# Surrogate-model predictions for known or invented materials

Ge on P's site in MgGeP2 (Pna21) was studied in ML-hybrid DFT (HSE06) (remark: further charges may be stable), where its donor ionization energy (+/0) equals 1.99 eV.
The point defect Ca_Na in NaZnP (P4/nmm) was studied in ML-hybrid DFT (HSE06) (remark: further charges may be stable), where its donor ionization energy (+/0) equals 0.00 eV.
The point defect H_i in ordered In0.5Al1.5O3 (P-1) was studied in ML-DD-RSH-CAM (remark: further charges may be stable), where its donor ionization energy (+/0) equals 1.07 eV.
Within ML-r2SCAN+rVV10 with HSE06 band edges, the point defect Sb_Ge in Cu2CdGeTe3S (Cm) (remark: further charges may be stable) is found to have a donor ionization energy (+/0) of 0.27 eV.
The point defect Mo_As in Ge31As12 (R32) was studied in ML-r2SCAN with HSE06 band edges (remark: further charges may be stable), where its donor ionization energy (+/0) equals 0.62 eV.
Within ML-hybrid DFT (HSE06), the point defect Te_Sb in Na3SbO3 (I-43m) (remark: further charges may be stable) is found to have a donor ionization energy (+/0) of 1.22 eV.
The point defect F_O in LaSc3O6 (P2_1/m) was studied in ML-r2SCAN with HSE06 band edges (remark: further charges may be stable), where its donor ionization energy (+/0) equals 0.02 eV.
Within ML-hybrid DFT (HSE06), F on Se's site in MgSnSe2 (R-3m) (remark: further charges may be stable) is found to have a donor ionization energy (+/0) of 0.00 eV.
The point defect N_O in BaTi2O5 (Pnma) was studied in ML-r2SCAN with HSE06 band edges (remark: further charges may be stable), where its donor ionization energy (+/0) equals 2.90 eV.
Within ML-hybrid DFT (HSE06), the point defect Mg_Cu in CuPN2 (I-42d) (remark: further charges may be stable) is found to have a donor ionization energy (+/0) of 0.00 eV.
Within ML-hybrid DFT (HSE06), Fe on Mg's site in BaAg2MgV2O8 (P-3) (remark: further charges may be stable) is found to have a donor ionization energy (+/0) of 2.17 eV.
A Bi-on-Al antisite defect in rhombohedral AlBiO₃ (R3̄c) was studied in ML-r2SCAN with HSE06 band edges (remark: further charges may be stable), where its donor ionization energy (+/0) equals 1.77 eV.
Within ML-r2SCAN+rVV10 with HSE06 band edges, the point defect Zn_Cu in CuGa3As2Te2 (P-4m2) (remark: further charges may be stable) is found to have a donor ionization energy (+/0) of 0.00 eV.
Within ML-r2SCAN with HSE06 band edges, Sm on Ba's site in Ba3(BO3)As (P63/mmc) (remark: further charges may be stable; 4f levels left out) is found to have a donor ionization energy (+/0) of 0.12 eV.
Within ML-hybrid DFT (HSE06), La on Ba's site in Ba2MgGa2P4 (C2/m) (remark: further charges may be stable) is found to have a donor ionization energy (+/0) of 0.02 eV.
The point defect O_i in Y3ICl2O12 (P-1) was studied in ML-DD-RSH-CAM (remark: further charges may be stable), where its donor ionization energy (+/0) equals 4.18 eV.
Within ML-hybrid DFT (HSE06), the point defect Cd_Rb in RbCdAs3O9 (Pnma) (remark: further charges may be stable) is found to have a donor ionization energy (+/0) of 1.08 eV.
Ti on Np's site in TbNpO4 (I41/a) was studied in ML-DD-RSH-CAM (remark: further charges may be stable; 4f levels left out), where its donor ionization energy (+/0) equals 2.76 eV.
Within ML-r2SCAN with HSE06 band edges, the point defect C_O in SrFe2O4 (P2_1/c) (remark: further charges may be stable) is found to have a donor ionization energy (+/0) of 1.78 eV.
Within ML-r2SCAN+rVV10 with HSE06 band edges, Al on Mg's site in MgHgBe2Se4 (I-42m) (remark: further charges may be stable) is found to have a donor ionization energy (+/0) of 0.08 eV.
Within ML-hybrid DFT (HSE06), F on O's site in SrAu2O4 (I41/a) (remark: further charges may be stable) is found to have a donor ionization energy (+/0) of 1.34 eV.
Within ML-hybrid DFT (HSE06), Sb on Sn's site in BaSnO3 (Pm-3m) (remark: further charges may be stable) is found to have a donor ionization energy (+/0) of 0.00 eV.
Interstitial H in In4AsP3 (P-43m) was studied in ML-DD-RSH-CAM (remark: further charges may be stable), where its donor ionization energy (+/0) equals 0.00 eV.
The point defect Si_Ga in GaN (P6_3mc) was studied in ML-r2SCAN with HSE06 band edges (remark: further charges may be stable), where its donor ionization energy (+/0) equals 0.01 eV.